Machine-learning estimates, not calculations

{"formula": "LaCu2(10-11)/CdCN2(01-12) junction", "xc": "estimated r²SCAN+rVV10", "remark": "this method failed a lab check: work of separation", "work of separation [J/m²]": 1.4}
{"formula": "AlN(0001)B/ZnGeN2(100) junction", "xc": "estimated r²SCAN+rVV10", "work of separation [J/m²]": 3.2}
{"formula": "P63/mmc Hf(0001) on P4/mmm NbRu(110)", "xc": "estimated r²SCAN+rVV10", "work of separation [J/m²]": 4.7}
{"formula": "BiOCl(001)/trigonal Pr2O3(0001) junction", "xc": "estimated r²SCAN+rVV10", "work of separation [J/m²]": 0.5}
{"formula": "Ni(001)–ZrSi(210) interface", "xc": "estimated r²SCAN+rVV10", "remark": "this method has passed no lab check, and failed one on pairs that react", "work of separation [J/m²]": 4}
{"formula": "TiTc(100)/ThN(100) junction", "xc": "estimated r²SCAN+rVV10", "work of separation [J/m²]": 3}
{"formula": "MgMoO4(110)/CuInSe2(110) junction", "xc": "estimated r²SCAN+rVV10", "work of separation [J/m²]": 0.4}
{"formula": "Fm-3m ZrN(100) on Fm-3m LaSe(100)", "xc": "estimated r²SCAN+rVV10", "work of separation [J/m²]": 0.9}
{"formula": "Pnma TiSi(110) on P63/mmc Pt2B(0001)", "xc": "estimated r²SCAN+rVV10", "work of separation [J/m²]": 3.5}
{"formula": "GeSe(001)/ScPdSb(110) junction", "xc": "estimated r²SCAN+rVV10", "work of separation [J/m²]": 1.2}
{"formula": "Nb4AlC3(0001)/Nb2O5(100) junction", "xc": "estimated r²SCAN+rVV10", "remark": "this method failed a lab check: work of separation", "work of separation [J/m²]": 2.9}
{"formula": "body-centered cubic W(100)/CuS(0001) junction", "xc": "estimated r²SCAN+rVV10", "work of separation [J/m²]": 4}
{"formula": "Pnma IrGe(011) on P-6m2 MoP(10-11)", "xc": "estimated r²SCAN+rVV10", "work of separation [J/m²]": 3}
{"formula": "FeAl3Si2(100)/BaHCl(001) junction", "xc": "estimated r²SCAN+rVV10", "remark": "this method failed a lab check: work of separation", "work of separation [J/m²]": 0.3}
{"formula": "MoB2(10-14)/Ca2AsI(0001) junction", "xc": "estimated r²SCAN+rVV10", "remark": "this method failed a lab check: work of separation", "work of separation [J/m²]": 0.5}
{"formula": "Pd2Si(10-10)/HfRu(110) junction", "xc": "estimated r²SCAN+rVV10", "work of separation [J/m²]": 4}
{"formula": "Ti2AlN(0001)/Sr3SnO(100) junction", "xc": "estimated r²SCAN+rVV10", "work of separation [J/m²]": 2.1}
{"formula": "NiSi(001)/Pt(110) junction", "xc": "estimated r²SCAN+rVV10", "work of separation [J/m²]": 4.5}
{"formula": "P63/mmc Mg(0001) on P2/c YTaO4(001)", "xc": "estimated r²SCAN+rVV10", "remark": "this method failed a lab check: work of separation", "work of separation [J/m²]": 0.9}
{"formula": "YPt3(110)/ScAlN2(010) [wurtzite (10-10)] junction", "xc": "estimated r²SCAN+rVV10", "remark": "this method failed a lab check: work of separation", "work of separation [J/m²]": 2.7}
{"formula": "NiB(111)/Ru(0001) junction", "xc": "estimated r²SCAN+rVV10", "work of separation [J/m²]": 4.5}
{"formula": "Fe3Al(100)/Lu(10-10) junction", "xc": "estimated r²SCAN+rVV10", "work of separation [J/m²]": 3.6}
{"formula": "LiTl(111)/GaGeTe(0001) junction", "xc": "estimated r²SCAN+rVV10", "remark": "this method failed a lab check: work of separation", "work of separation [J/m²]": 0.5}
{"formula": "Pd4S(100)/TmMg(110) junction", "xc": "estimated r²SCAN+rVV10", "work of separation [J/m²]": 4.2}
{"formula": "Pnma NiSi(001) on P-3m1 CaZn2P2(0001)", "xc": "estimated r²SCAN+rVV10", "remark": "this method failed a lab check: work of separation", "work of separation [J/m²]": 1.5}
{"formula": "ZrIr3(100)/MoP2(010) junction", "xc": "estimated r²SCAN+rVV10", "work of separation [J/m²]": 3.8}
{"formula": "Pm-3m ZrRh3(100) on P42/mnm RuO2(110)", "xc": "estimated r²SCAN+rVV10", "work of separation [J/m²]": 3.6}
{"formula": "ScPt3(110)/WSi2(110) junction", "xc": "estimated r²SCAN+rVV10", "work of separation [J/m²]": 4.6}
{"formula": "Pmmn Cu3Sn(001) on Pm-3m CuAu3(100)", "xc": "estimated r²SCAN+rVV10", "work of separation [J/m²]": 2.5}
{"formula": "NaNO3(0001)/ZnPdF6(0001) junction", "xc": "estimated r²SCAN+rVV10", "work of separation [J/m²]": 0.5}
{"formula": "Pnma LaGaO3(001) on P-43m Cu3VS4(110)", "xc": "estimated r²SCAN+rVV10", "work of separation [J/m²]": 1}
{"formula": "YMg(110)/BaCO3(001) junction", "xc": "estimated r²SCAN+rVV10", "remark": "this method failed a lab check: work of separation", "work of separation [J/m²]": 1}